Machine-learning estimates, not calculations

Calculations on a complex of Nb replacing Hf and a Hf interstitial in monoclinic HfO2 in No. 14 with surrogate DFT-HSE06 (remark: shallow levels aren't counted) yield a transition level ε(0/+1) measured from the VBM of 4.56 eV. Calculations on As on O's site next to interstitial Co in monoclinic ZrO2 in P21/c with surrogate DFT-HSE06 (remark: shallow levels aren't counted) yield a transition level ε(+4/+5) measured from the VBM of 1.59 eV. With surrogate DFT-HSE06, we obtain for a complex of vanadium in an interstitial position and vanadium in an interstitial position in wurtzite AlN (remark: shallow levels aren't counted) a transition level ε(−1/0) measured from the VBM of 5.32 eV. With surrogate DFT-HSE06, we obtain for a complex of Ba replacing Ga and N in an interstitial position in monoclinic Ga2O3 (remark: shallow levels aren't counted) a transition level ε(0/+1) measured from the VBM of 1.79 eV. Calculations on a complex of F replacing O and S replacing O in α-Al2O3 in No. 167 with ML-estimated DFT-HSE06 (remark: shallow levels aren't counted) yield a transition level ε(+2/+3) measured from the VBM of 1.27 eV.